Output of a DFT surrogate.

Q: What does ML-r2SCAN+rVV10 with HSE06 band edges give for the Ti(11-20)–1L SnSe2 interface (remark: this method failed a lab check)?
A: The φ_Bn is 0.25 eV.